A fitted model's guesses for real and hypothetical materials:

ML-r²SCAN+rVV10 gives the CdSe(0001) surface in P3̄m1, #164 a surface energy of 0.1 J/m².